Machine-learning estimates, not calculations

alpha-Al2O3 in R-3c, I on O's site next to Mg on Al's site / ML-predicted HSE06 (remark: shallow levels aren't counted) / double donor level (+2/+1) above Ev: 1.01 eV
cuprite dicopper oxide, zinc–arsenic complex (ZnCu–AsCu) / ML-estimated HSE06 / pair binding energy (neutral defects, energy released on pairing): 0.27 eV
monoclinic HZO in Pc, vacancy–manganese complex (VZr–MnHf), an ordered alloy / ML-estimated HSE06 / pair binding energy (Mn_Hf^-2 + Va_Zr^-4 → (Mn_Hf–Va_Zr)^-6, energy released on pairing): -0.98 eV
zircon-type hafnium orthosilicate, iron–boron complex (Fe_i–B_Hf) / ML-estimated HSE06 (remark: shallow levels aren't counted) / triple acceptor level (-2/-3) above Ev: 6.53 eV